Estimated by a model fitted to DFT

We ran estimated r2SCAN+rVV10 on Fm-3m Cu(100) on Fm-3m Cs2TeCl6(100) (remark: this method failed a lab check: work of separation) and found that its work of separation W_sep is 0.35 J m-2.